Output of a DFT surrogate for real and hypothetical materials (not calculations).

## amorphous SiO$_{2}$/HfO$_{2}$ gate stack with 50% Rh–50% Li oxide dipole layer
ML-DFT (r2SCAN) results
remark: a learned potential made the glass; this method failed a lab check; the HfO2 is largely crystalline
threshold voltage shift: -0.80 V

## junction between ZnCdTe (Zn content 6.25%) and Hg$_{0.375}$Cd$_{0.625}$S$_{0.3125}$Te$_{0.6875}$, (001) orientation, at the in-plane lattice constant of CdTe
ML-HSE06 + SOC results
remark: this method failed a lab check
CBO (Hg$_{0.375}$Cd$_{0.625}$S$_{0.3125}$Te$_{0.6875}$ relative to Zn$_{0.0625}$Cd$_{0.9375}$Te): -0.7 eV

## a-(SiO$_{2}$)$_{0.913}$(Sc$_{2}$O$_{3}$)$_{0.087}$
an ML model of a learned potential results
density: 2.3 g/cm³

## SrBa$_{2}$As$_{4}$ (Fdd2, orthorhombic), Si at the As position ($\mathrm{Si_{As}}$)
ML-hybrid DFT (HSE06) results
remark: further charges may be stable
(1+/0) donor level above the valence band: 0.3 eV